monoclinic Ba2V4Zn3Si2O19 (space group P2_1/c, monoclinic) was studied in ML-r2SCAN, with HSE06's ε∞, where its static dielectric constant equals 9.9.
Within ML-DFT (r2SCAN), tetragonal AlGaP2 (space group P-4m2, tetragonal) is found to have a static dielectric constant of 10.5.
Within ML-r2SCAN+U and HSE06, ErTm3Cr4I4O24 (space group P-31c) is found to have a static dielectric constant of 13.0.
tetragonal BaLa2O4 (space group I-42m, tetragonal) was studied in ML-r2SCAN+U and HSE06, where its static dielectric constant equals 26.6.
triclinic Li3Ta5Ag2B10O30 (space group P-1, triclinic) was studied in ML-r2SCANh, where its static dielectric constant equals 12.2.
Within ML-DFT (r2SCAN), LiLu(SO4)2 (space group P2/c) is found to have a static dielectric constant of 7.4.
Within ML-DFT (r2SCAN), RuSiO4 (space group P-421m) is found to have a static dielectric constant of 19.8.
Within ML-r2SCAN+U and HSE06, tetragonal V2Fe10Co2PbO22 (space group I4_1/acd, tetragonal) is found to have a static dielectric constant of 19.4.
tetragonal Ba3Y2O6 (space group I4/mmm, tetragonal) was studied in ML-DFT (r2SCAN), where its static dielectric constant equals 30.1.
Within ML-DFT (r2SCAN), Li7O2Cl3 (space group P4332) is found to have a static dielectric constant of 8.2.
Within ML-r2SCAN+U and HSE06, triclinic CuGaO3 (space group P-1, triclinic) is found to have a static dielectric constant of 12.7.
orthorhombic Ca2GeS4 (space group Pnma, orthorhombic) was studied in ML-r2SCAN and r2SCAN+rVV10, where its static dielectric constant equals 8.0.
Within ML-DFT (r2SCAN), monoclinic YGaO2Te (space group P2_1/m, monoclinic) is found to have a static dielectric constant of 14.8.
Within ML-r2SCAN+U, with HSE06's ε∞, CoI2O6 (space group P-31m) is found to have a static dielectric constant of 12.9.
Within ML-r2SCAN+U and HSE06, monoclinic Na3Ca2WO6 (space group C2/m, monoclinic) is found to have a static dielectric constant of 12.4.
monoclinic LaSnF7 (space group P2_1, monoclinic) was studied in ML-r2SCAN0, where its static dielectric constant equals 6.28.
Within ML-r2SCAN and r2SCAN+rVV10, monoclinic Zn3Cd5Bi8S20 (space group C2/m, monoclinic) is found to have a static dielectric constant of 39.5.
monoclinic Mg3(PO4)2 (trimagnesium phosphate) (space group P2_1/c, monoclinic) was studied in ML-DFT (r2SCAN), where its static dielectric constant equals 5.68.
rhombohedral Ba6Ga2W3O18 (space group R-3m, rhombohedral) was studied in ML-DFT (r2SCAN), where its static dielectric constant equals 25.1.
Within ML-r2SCAN and r2SCAN+rVV10, trigonal BaSnSiS4 (space group P-3, trigonal) is found to have a static dielectric constant of 20.3.
monoclinic CaMn(SO4)2 (space group C2/m, monoclinic) was studied in ML-r2SCAN+U and HSE06, where its static dielectric constant equals 8.4.
marcasite-type osmium ditelluride was studied in ML-DFT (r2SCAN), where its static dielectric constant equals 22.8.
orthorhombic GaVF3 (space group Imma, orthorhombic) was studied in ML-r2SCAN+U and HSE06, where its static dielectric constant equals 15.7.
Within ML-DFT (r2SCAN), Bi3AlSb2O11 (space group Pc) is found to have a static dielectric constant of 30.4.